A fitted model's guesses for known or invented materials:

BaGa2O4 [Fd-3m], Ga on Ba's site, in the growth that favours it most by ML-r2SCAN with HSE06 band edges (remark: further charges may be stable) → E_form (E_F at midgap) 0.39 eV